Surrogate-model predictions

ML-estimated r²SCAN+rVV10 gives Ca (001)/MnP-type NiSi (011) (remark: this method has passed no lab check, and failed one on pairs that react) a work of interfacial separation per unit area of 2.4 J/m^2.